Calculated results with some random noise added

Crystal, Symmetry, System, Functional, Remark, Result
bixbyite In2O3, -, Mo_In–Hf_In complex, approximate HSE06, Hf_In–Mo_In(+4) may not be converged, binding energy (positive means attraction) for (Hf_In–Mo_In)^{••••} formed from Hf_In^{•} + Mo_In^{•••} -0.88 eV
m-HfO2, -, Si_Hf–Al_Hf complex, approximate HSE06, some electrons of Al_Hf–Si_Hf(-3) may be the host's own; some electrons of Si_Hf(-2) may be the host's own, binding energy (positive means attraction) for (Al_Hf–Si_Hf)′′′ formed from Al_Hf′ + Si_Hf′′ 0.39 eV
alpha-Al2O3, R-3c, La on Al's site next to interstitial Cu, approximate HSE06, La_Al–Cu_i(+4) may not be converged, binding energy (positive means attraction) for EF at the VBM -0.49 eV
antiferrodistortive SrTiO3, -, H_i–H_i complex, approximate HSE06, "sensitive to the host's soft mode; the perfect host can distort, which the reference lacks", binding energy (positive means attraction) for Fermi level at the host's own trapped hole's level 0.53 eV
cubic diamond (C), -, V_C–Mg_C complex, approximate HSE06, -, binding energy (positive means attraction) for (Mg_C–V_C)^{×} formed from Mg_C^{×} + V_C^{×} 8.76 eV
monoclinic InGaZnO4, P2/m, "H_i–Li_Zn complex, ordered alloy", approximate HSE06, -, binding energy (positive means attraction) for EF at midgap 1.21 eV
GaN, -, O_N–F_N complex, approximate HSE06, -, binding energy (positive means attraction) for neutral defects 0.33 eV
AlN, -, Ge_Al–B_Al complex, approximate HSE06, -, binding energy (positive means attraction) for EF at the VBM -0.32 eV
GaAs, -, V_Ga–Se_As complex, approximate HSE06, v_Ga can rearrange into a lower defect, binding energy (positive means attraction) for (Se_As–V_Ga)′′ formed from Se_As^{•} + V_Ga′′′ 1.46 eV
Si, -, S_Si–B_Si complex, approximate HSE06, -, binding energy (positive means attraction) for (B_Si–S_Si)^{×} formed from B_Si′ + S_Si^{•} 0.33 eV
2H-MoS2, -, V_Mo–N_S complex, approximate HSE06, N_S–v_Mo can rearrange into a lower defect, binding energy (positive means attraction) for EF at the VBM 0.6 eV
baddeleyite (ZrO2), -, La_Zr–Al_Zr complex, approximate HSE06, the host may rearrange around Al_Zr–La_Zr(0), binding energy (positive means attraction) for neutral defects 2.17 eV
4H-SiC, P63mc, Si on C's site next to interstitial N, approximate HSE06, Si_C–N_i can rearrange into a lower defect; N_i can rearrange into a lower defect, binding energy (positive means attraction) for (Si_C–N_i)′ formed from Si_C^{×} + N_i′ 0.26 eV
rhombohedral perovskite LaAlO3, -, V_Al–Ca_La complex, approximate HSE06, the host may rearrange around Ca_La–v_Al(0); the host may rearrange around v_Al(+1), binding energy (positive means attraction) for (Ca_La–V_Al)^{×} formed from Ca_La′ + V_Al^{•} 1.11 eV
rutile SnO2, P42/mnm, F on O's site next to a vacancy of Sn, approximate HSE06, F_O–v_Sn can rearrange into a lower defect; v_Sn can rearrange into a lower defect, binding energy (positive means attraction) for (F_O–V_Sn)′′ formed from F_O^{•} + V_Sn′′′ 2.74 eV
wurtzite ZnO, P63mc, Sn on Zn's site next to Sn on Zn's site, approximate HSE06, -, binding energy (positive means attraction) for (Sn_Zn–Sn_Zn)^{••} formed from Sn_Zn^{•} + Sn_Zn^{•} 0.23 eV